Estimates, from a fitted model

# ML-estimated formation enthalpy [eV atom⁻¹]; ML-estimated modulus of elasticity [gigapascals]
cubic InSn2 (space group Fm-3m) is -0.03 30.6
Ta3PO6 is -2.72 212
AgHF2 is -1.38 17.1
Y5Mo18O28 is -2.20 200
K4MnW2Cl14 is -1.60 21.8
LaHO2 is -2.81 91
ZrI4 is -1.01 17.2
Sb2Te2.67Se0.33 is -0.14 48.3